Task: estimate the ML-r²SCAN+rVV10 result for C6H13N3O11P2Zn2 (P-1, #2).
Answer: hole mass 15.1 m_e

Q: What does ML-r²SCAN+rVV10 give for amorphous Ge55Se45 (remark: a learned potential made the glass)?
A: The Young's modulus is 35.9 GPa.